# Approximate values from a learned model for materials that may not exist

amorphous Ta49Mg26Bi25 oxide was studied in ML-DFT-r2SCAN (remark: a learned potential made the glass), where its static dielectric constant equals 20.2.
Within ML-r²SCAN+rVV10, the (10$\bar{1}$) facet of C$_{15}$H$_{18}$O$_{3}$ (#5) is found to have a surface energy of 0.13 J/m².
monolayer WSi2N4 on Mo(100) was studied in ML-r²SCAN+rVV10 with HSE06 band edges (remark: this method failed a lab check), where its electron barrier equals 0.28 eV.
Within ML-r²SCAN+rVV10 with HSE06 band edges, Zr$_{5}$Si$_{3}$(10$\bar{1}$0) deposited on FeGa$_{3}$(001) (remark: this method failed a lab check) is found to have an electron barrier of 0.51 eV.
Within ML-DFT-HSE06, Mg10Ga6AgRhAu2 (Cmmm) is found to have an estimated band gap of 0.00 eV.
La2SnAu2Zn2Si4 (Immm) was studied in ML-DFT-r2SCAN, where its estimated band gap equals 0.00 eV.
HfO(SO$_{4}$) (#62) was studied in ML-DFT-HSE06, where its electronic permittivity equals 2.78.
amorphous W62Y38 was studied in ML-DFT-r2SCAN (remark: a learned potential made the glass), where its density equals 11.22 g/cm³.